Machine-learning estimates, not calculations

compound, theory, remark, work of separation [J/m²]
orthorhombic InS(010) on a trigonal ZrSe2(0001) substrate, ML-estimated r²SCAN+rVV10, -, 0.2
Cmcm ScGe2(021) on I41md NbP(101), ML-estimated r²SCAN+rVV10, -, 2.7
orthorhombic TiSi(001) on an AuCu3-type TmIn3(111) substrate, ML-estimated r²SCAN+rVV10, -, 2
delafossite PtCoO2(0001) on a monoclinic ZrTe3(001) substrate, ML-estimated r²SCAN+rVV10, -, 2.6
tetragonal MnAl(201) on a trigonal Sm2O2S(0001) substrate, ML-estimated r²SCAN+rVV10, this method failed a lab check: work of separation, 1.5
hexagonal Sc5Si3(10-10) on a B27-TiB(001) substrate, ML-estimated r²SCAN+rVV10, -, 3.4
tetragonal Mo3B2(201) on a tetragonal FePd(001) substrate, ML-estimated r²SCAN+rVV10, -, 5.3
Pm-3m Cu3Au(100) on P63/mmc Sr(0001), ML-estimated r²SCAN+rVV10, -, 2.2
tetragonal TeO2(101) on a cubic NaBr(100) substrate, ML-estimated r²SCAN+rVV10, -, 0.3
trigonal HfTe2(0001) on a hexagonal Ru(10-10) substrate, ML-estimated r²SCAN+rVV10, -, 1.5
cubic Laves phase YPt2(111) on a trigonal AlPO4(10-10) substrate, ML-estimated r²SCAN+rVV10, this method failed a lab check: work of separation, 2.1
trigonal SrMg2N2(0001) on a rhombohedral RbErO2(0001) substrate, ML-estimated r²SCAN+rVV10, -, 0.2